These calculated values have been blurred a little, so none is exact

Crystal; Space group; System; Theory; Remark; Result
HfSiO4; I41/amd; first-neighbour pair formed by a single Ti atom replacing Hf and substitutional N on the O site; approximate HSE06; -; binding energy (positive if they attract) (N_O(+3) + Ti_Hf(0) → N_O–Ti_Hf(+3)) 1.56 eV
zinc-blende GaAs; -; Sn at a Ga site next to interstitial H; approximate HSE06; -; binding energy for Sn_Ga(+1) + H_i(+1) → Sn_Ga–H_i(+2) 0.04 eV
monoclinic HfO2; P21/c; nearest-neighbor pair of an oxygen interstitial and a sulfur atom occupying an oxygen site; approximate HSE06; S_O–O_i(+2) has rearranged away from the named sites; energy gain upon S_O(+2) + O_i(0) → S_O–O_i(+2) 4.28 eV
monoclinic ZrO2; P21/c; Mg_Zr-Y_Zr pair; approximate HSE06; -; energy released by the reaction Mg_Zr(-2) + Y_Zr(-1) → Mg_Zr–Y_Zr(-3) -0.57 eV
theta-Al2O3; C2/m; 1NN complex of one Si atom in place of a host Al atom with the H_i defect; approximate HSE06; -; binding energy (positive if they attract) (Fermi level at the valence band's top) -0.99 eV
β-Ga2O3; -; complex of Li at a site normally held by Ga and the S-on-O substitution at nearest-neighbour separation; approximate HSE06; "Li_Ga–S_O(+4) has rearranged away from the named sites; S_O(+4) may not be converged; the host may rearrange around S_O(+4)"; complex binding energy for total charge +4 6.53 eV
wurtzite ZnO; P63mc; S occupying one O site paired with the Sn_Zn substitutional defect at nearest-neighbour distance; approximate HSE06; -; binding energy associated with S_O(0) + Sn_Zn(+2) → S_O–Sn_Zn(+2) 0.46 eV
α-quartz SiO2; -; Ga on Si's site next to S on O's site; approximate HSE06; -; binding energy when E_F lies at mid-gap 0.58 eV